1. monolayer BiOCl on TiN(100): ML-r2SCAN+rVV10 W_ad (unrelaxed) 0.55 J/m^2
2. Ag(001)/Mo2N(100): ML-r2SCAN+rVV10 (remark: this method failed a lab check) W_sep 2.28 J/m^2